# Approximate values from a learned model for possibly hypothetical materials (not first-principles results)

Calculations on the interface between Ce(001) and PtSi(011) with ML-r2SCAN+rVV10 (remark: this method failed a lab check) yield an ideal work of separation (W_sep) of 3.20 J m⁻².
With ML-r2SCAN+rVV10, we obtain for Ag(001) on PbO(001) (litharge structure) (remark: this method failed a lab check) an ideal work of separation (W_sep) of 0.57 J m⁻².
With ML-r2SCAN+rVV10, we obtain for the interface between Ru(0001) and SnO2(100) (remark: this method failed a lab check) an ideal work of separation (W_sep) of 2.23 J m⁻².
Calculations on the interface between Pb(001) and MgTiO3(10−14) with ML-r2SCAN+rVV10 (remark: this method failed a lab check) yield an ideal work of separation (W_sep) of 0.40 J m⁻².
With ML-r2SCAN+rVV10, we obtain for the interface between Ag(001) and YTaO4(010) (remark: this method failed a lab check) an ideal work of separation (W_sep) of 0.55 J m⁻².
Calculations on Fe(110) on Ga-ended Ti2GaC(0001) (211 MAX structure) with ML-r2SCAN+rVV10 (remark: this method failed a lab check) yield an ideal work of separation (W_sep) of 3.85 J m⁻².
With ML-r2SCAN+rVV10, we obtain for the interface between Sn(100) and Si-terminated W5Si3(110) (remark: this method failed a lab check) an ideal work of separation (W_sep) of 1.44 J m⁻².
With ML-r2SCAN+rVV10, we obtain for the interface between TiN(001) and GaN(10−10) (remark: this method failed a lab check) an ideal work of separation (W_sep) of 1.33 J m⁻².
Calculations on the interface between Cd(0001) and Sr2TiO4(001) with ML-r2SCAN+rVV10 (remark: this method failed a lab check) yield an ideal work of separation (W_sep) of 0.66 J m⁻².
Calculations on the interface between Sn(100) and LiTaO3(11−20) with ML-r2SCAN+rVV10 (remark: this method failed a lab check) yield an ideal work of separation (W_sep) of 0.52 J m⁻².
Calculations on TiAl(101) on TiSi2(111) (C54 structure) with ML-r2SCAN+rVV10 (remark: this method failed a lab check) yield an ideal work of separation (W_sep) of 3.15 J m⁻².
Calculations on In(101) on Mo2N(001) (anti-anatase structure) with ML-r2SCAN+rVV10 (remark: this method failed a lab check) yield an ideal work of separation (W_sep) of 2.07 J m⁻².